Estimates, from a fitted model

Does anyone have the ML-estimated electrical resistivity of LaAs2Ir2 handy?
It's 310 μΩ cm.